{"compound": "Pd6Sn2S", "space_group": "P-62m, no. 189", "method": "ML-r2SCAN meta-GGA", "ωp [eV]": 4.0}
{"compound": "ScYAsTe", "space_group": "R3m, no. 160", "method": "ML-r2SCAN+rVV10", "incompressibility [GPa]": 78}